ML-HSE predicts that Ba₁₁V₃Zn₂Sb₂O₁₆ (P-1) has an electronic permittivity of 5.2.
ML-r²SCAN+rVV10 with HSE06 band edges predicts that a LiCl (100) (Fm-3m)/LuNbO₄ (010) (C2/c) junction has a valence offset (film less substrate) of 0.5 eV.
ML-r²SCAN predicts that Ni₄Ge₃Si (P2₁/m) has a plasma frequency of 5.1 eV.
ML-r²SCAN predicts that the (110) surface of TaIr2Cu (I4/mmm) has a work function of 4.6 eV.
ML-r²SCAN predicts that Tm5Rh4Ge10 (P4/mbm) has a formation energy of -0.8 eV/atom.
ML-r²SCAN gives Ti₂TaBi (P4/mmm) an estimated band gap of 0.0 eV.
ML-r²SCAN+rVV10 predicts that Ta₂TlPPb₃O₁₁ (P2₁) has a bulk modulus of 97 GPa.
ML-r²SCAN+rVV10 with HSE06 band edges predicts that Pt (001) on top of CuAlO₂ (01−12) (delafossite type) has an electron barrier of 2.2 eV.
ML-r²SCAN with HSE06's shift predicts that melt-quenched amorphous NaZrTe (atomic ratio Na:Zr:Te = 37:11:52) (remark: a learned potential made the glass; this method failed a lab check) has an estimated Tauc gap of 1.6 eV.
an ML model of the study of a defect (r²SCAN, against HSE06's band edges) predicts that a Pᵢ center in Al₅C₃N (P6₃/mmc) (remark: further charges may be stable) has a defect's formation energy in mid-gap, under the growth that favours it of 4.4 eV.
ML-HSE06+SOC predicts that an In₀.₈₁₂₅Al₀.₁₈₇₅P/GaSb heterostructure, (110) orientation, at the in-plane lattice constant of InP (remark: this method failed a lab check) has an electron barrier from the first layer into the second of 0.2 eV.
ML-r²SCAN gives the interface between Mo and AlGaAs₂ (001) an interface energy of 1.5 J/m².
ML-r²SCAN predicts that CsTmZrSeS₃ (P-1) has an electron effective mass of 0.9 m_e.
an ML model of a dielectric-dependent hybrid+SOC gives a β-Al₀.₂₅In₀.₂₅Ga₁.₅O₃/β-In₀.₂₅Ga₁.₇₅O₃ heterostructure, (010) orientation, at the in-plane lattice constant of β-Ga₂O₃ (remark: this method failed a lab check) a hole barrier from the first layer into the second of 0.0 eV.
ML-r²SCAN gives the (0001) surface of WH4 (P63/mmc) a surface energy of 0.1 J/m2.
ML-r²SCAN gives Cu(OH)F (P-43n) a static dielectric constant of 8.